{"formula": "GaAl3N4", "sg": "P1", "case": "(0 1 0) face", "xc": "ML-r2SCAN meta-GGA", "ionization energy [eV]": 5.79}
{"formula": "non-crystalline Si0.58Y0.3Sc0.12O0.97N0.55", "xc": "ML-HSE06 hybrid DFT", "remark": "a learned potential made the glass", "estimated electronic gap counting tail states [eV]": 4.36}
{"formula": "SrCd3O4", "sg": "P-62c", "xc": "ML-r2SCANh", "total (electronic + ionic) dielectric constant": 11.3}
{"formula": "Mg2Zr3Cr3O2", "sg": "Cmmm", "case": "(010) surface", "xc": "ML-r2SCAN meta-GGA", "adsorption energy E_ads of H at the r2SCAN level [eV]": -0.70}
{"formula": "Rb3AgHRuCl14F2", "sg": "P-1", "xc": "ML-r2SCAN+rVV10", "conduction-band effective mass [m_e]": 9.7}
{"formula": "non-crystalline Al0.5Si0.32Hf0.18O0.73N0.68", "xc": "ML-r2SCAN+rVV10", "remark": "a learned potential made the glass", "elastic modulus [GPa]": 174}
{"formula": "MgBeHgSeS2", "sg": "P1", "xc": "ML-r2SCAN+rVV10", "hole effective mass [m_e]": 1.04}
{"formula": "Nb30In2Ge3Ir4", "sg": "P63/mmc", "xc": "ML-r2SCAN meta-GGA", "modulus of rigidity [GPa]": 77}
{"formula": "Ti6IrSe2", "sg": "P-62m", "xc": "ML-r2SCAN+U+rVV10", "E_f [eV per atom]": -0.83}
{"formula": "TaBe2B2", "sg": "P-3m1", "xc": "ML-r2SCAN meta-GGA", "electron-phonon resistivity at 300 K [μΩ-cm]": 9.5}
{"formula": "Mg3La on β-Ga2O3(100)", "xc": "ML-r2SCAN with HSE06 band edges", "remark": "this method failed a lab check", "electron barrier height [eV]": -0.02}
{"formula": "amorphous Ba46Si30Hf24 oxide", "xc": "ML-r2SCAN+rVV10", "remark": "a learned potential made the glass", "elastic modulus [GPa]": 59}
{"formula": "ScZn/BP(001) Schottky junction", "xc": "ML-r2SCAN with HSE06 band edges", "remark": "this method failed a lab check", "electron barrier height [eV]": 0.72}
{"formula": "Hf5O8", "sg": "C2/m", "case": "(11-1) surface", "xc": "ML-r2SCAN meta-GGA", "workfunction [eV]": 3.03}
{"formula": "CaZn4Al2", "sg": "I4/mmm", "xc": "ML-r2SCAN meta-GGA", "electron-phonon resistivity at 300 K [μΩ-cm]": 12.7}
{"formula": "junction between Ba0.5Ca0.5Hf0.25Sn0.75O3 and BiScO3, strained to KSbO3 (001)", "xc": "an ML model of a dielectric-dependent hybrid + spin-orbit coupling", "remark": "this method failed a lab check", "VBO (Ba0.5Ca0.5Hf0.25Sn0.75O3 relative to BiScO3) [eV]": -1.60}